Source of all values: a machine-learned model estimating the named method's output, not calculations or measurements. Some random noise has been added.

Within ML-estimated DFT-HSE06, the interstitial-to-cluster binding energy for the vacancy-centred Sn4V cluster in diamond-cubic germanium after capturing an interstitial sulfur atom (remark: all defects neutral) comes to 2.7 eV.
Our ML-estimated DFT-r2SCAN estimate of the interfacial dopant segregation energy for an interface between Al2Si2O7 and Ge (001) containing the tin-on-Ge substitution (remark: an idealized interface; a learned potential made the glass) is about -0.29 eV.
[ML-estimated DFT-r2SCAN] The work of separation for Sn (100) bonded to HfO2 (001) (baddeleyite type) with an amount of hydrogen equivalent to 0.83 ML in between (remark: not checked against measurements) is 0.23 J/m².
According to ML-estimated DFT-HSE06, the E_bind (energy cost of separating the pair) for neutral pair from neutral constituents for the Mo–Sc complex (Mo_Y–Sc_i) in cubic Y2O3 (Ia-3, no. 206) equals 1.9 eV.
Our ML-estimated DFT-r2SCAN estimate of the relaxed work of separation for Ag (111)/Ti-terminated 211 MAX-structured Ti2AlC (0001) with 2/3 ML of oxygen between film and substrate (remark: not checked against measurements) is 0.6 J/m².
At the ML-estimated DFT-HSE06 level, the binding energy (positive if they attract) (between neutral defects) for the V_Ga–Cd_Ga pair in gallium arsenide GaAs is 0.48 eV.
Question: For a complex of B in an interstitial position and a vacant O site (Bᵢ–Va_O) in monoclinic zirconia, what is the binding energy (positive if they attract) (between neutral defects) in ML-estimated DFT-HSE06? Answer: 1.0 eV.
If ML-estimated DFT-r2SCAN is used for substitutional nitrogen in the interfacial region of TiNi3 (relaxed from COD 1010452)/Si (111) (remark: an idealized interface), the resulting interface segregation energy (referenced to the dopant inside the semiconductor, negative if the best interface site attracts it) is -3.21 eV.
The predicted best-site segregation energy for indium substituting for Ge at the interface of Ge (001) with an overlayer of VIr3 (remark: an idealized interface), using ML-estimated DFT-r2SCAN, is -1.1 eV.
For the interstitial detachment energy (cost of moving the added interstitial far from the cluster, all species neutral) for a dopant-vacancy complex of composition Be2V in Si after capturing the Pt_i defect, the ML-estimated DFT-HSE06 value is 4.3 eV.
ML-estimated DFT-HSE06 puts the total binding energy (neutral cluster relative to all its separate neutral parts, positive if bound) for the vacancy-centred B2Se2V cluster in diamond cubic Si (Fd-3m) at 6.9 eV.
The short answer is that the ML-estimated DFT-r2SCAN interfacial dopant segregation energy for selenium substituting for Si at the interface of Si (001) with an overlayer of NiZn (remark: an idealized interface) is -1.6 eV.
